Estimated by a model fitted to DFT

CoAl(110) bonded to B-terminated ReB2(0001) (rhenium diboride structure) by estimated r2SCAN+rVV10 (remark: this method has passed no lab check, and failed one on pairs that react) → work of separation 3.3 J/m²
SiSe2(010)/CaS(100) interface by estimated r2SCAN+rVV10 → work of separation 0.2 J/m²